{"compound": "Cu (111) on top of X2 oxyorthosilicate-structured Y₂SiO₅ (1̄11)", "method": "ML-r2SCAN+rVV10 with HSE06 band edges", "n-type barrier height [eV]": 3.05}
{"compound": "hexagonal HfTi₂S₃", "space_group": "P6̄m2, No. 187", "method": "ML-rVV10", "ΔHf [eV per atom]": -1.69}
{"compound": "a-B₀.₅₉Si₀.₂₂Ba₀.₁₉O₁.₅₁₅", "method": "ML-r2SCAN", "remark": "a learned potential made the glass", "total dielectric constant (electronic + ionic)": 6.40}
{"compound": "rhombohedral MoS₂ (0001) on top of rhombohedral RbLaO₂ (101̄4)", "method": "ML-r2SCAN+rVV10 with HSE06 band edges", "valence band offset ΔEv (positive if lower in RbLaO₂) [eV]": -0.12}
{"compound": "monoclinic FeGaB", "space_group": "P2/c, No. 13", "method": "ML-r2SCAN", "shear modulus G [GPa]": 92}
{"compound": "trigonal Mg₂₁Sc₂Mo₃P₃N₁₂", "space_group": "P3̄m1, No. 164", "method": "ML-PBEsol", "ΔHf [eV per atom]": -0.82}
{"compound": "amorphous Al oxynitride with 33% N", "method": "ML-r2SCAN", "remark": "a learned potential made the glass", "total dielectric constant (electronic + ionic)": 9.1}
{"compound": "a-Si₀.₄₆Sc₀.₃Ta₀.₂₄OxNy (N/(N+O) = 0.21)", "method": "ML-HSE06", "remark": "a learned potential made the glass", "estimated band gap including tail states [eV]": 4.04}